All values below are estimates from a machine-learned model of what the named method would give, not calculations or measurements. Some random noise has been added.

If surrogate HSE is used for the Mo–H complex (Mo_i–H_O) in rutile tin dioxide, the resulting association energy (> 0 is attractive) for neutral pair from neutral constituents is 2.3 eV.
The table lists the surrogate r²SCAN segregation energy per dopant atom for P at a site normally held by Si at the junction of ScAg and Si(110) (remark: an idealized interface) as -1.4 eV.
Result for Rh(111)/Pt-terminated delafossite-type PtCoO2(0001) with F at 12.5 atoms per nm² between film and substrate (remark: this method has passed no lab check, and failed one on pairs that react), surrogate r2SCAN+rVV10 level, relaxed work of separation (impurity left on the energetically preferred surface): 2.8 J m-2.
The surrogate HSE number for the binding energy (> 0 is attractive) for neutral pair from neutral constituents of the Hf_i-Li_Cu complex in cuprite (Cu2O) is 1.07 eV.
Note on a cluster of one Se substituted next to a vacancy in diamond-cubic germanium after capturing Fe at an interstitial site: capture energy (drop in energy on adding one neutral interstitial to the neutral cluster) with surrogate HSE is 3.3 eV.
Entry for Li on Ge's site next to interstitial O in zinc-blende SiGe (F-43m, an ordered alloy): surrogate HSE E_bind for neutral defects (energy released on pairing) = 1.6 eV.
